Estimated by a model fitted to DFT

1. P63/mmc NiSb(0001) on Cmc21 MoP2(010): ML-r2SCAN+rVV10 work of separation 2.54 J/m²
2. NaCl-type NaI(110) covered by orthorhombic FeAl6(100): ML-r2SCAN+rVV10 (remark: this method failed a lab check: work of separation) work of separation 0.47 J/m²
3. monoclinic HfSe3(10-1) covered by orthorhombic K2Se3(100): ML-r2SCAN+rVV10 work of separation 0.36 J/m²
4. tetragonal MoSi2(001) covered by CaF2-type NiSi2(110): ML-r2SCAN+rVV10 work of separation 2.28 J/m²